Within ML-PBEsol+U, SrMnF4 in Cmc21, orthorhombic is found to have a high-frequency dielectric constant of 2.36. ScYAl2O6 in Pmn21, orthorhombic was studied in ML-DFT (r2SCAN), where its high-frequency dielectric constant equals 3.97. Ba3Mn2RuO9 in R3m, rhombohedral was studied in ML-r2SCAN+U and HSE06, where its high-frequency dielectric constant equals 5.35. Pb2ZrSiO6 in R-3, rhombohedral was studied in ML-PBE0, where its high-frequency dielectric constant equals 5.42. ScSBr in Pmmn, orthorhombic was studied in ML-r2SCAN+rVV10 and HSE06, where its high-frequency dielectric constant equals 4.93. ZnNiCr4O8 in Cm was studied in ML-r2SCANh, where its high-frequency dielectric constant equals 4.64. Within ML-hybrid DFT (HSE06), V2MoO8 in P1 is found to have a high-frequency dielectric constant of 5.16. Within ML-r2SCAN+U and HSE06, LiFe2SeO3F4 in P21/c, monoclinic is found to have a high-frequency dielectric constant of 3.02.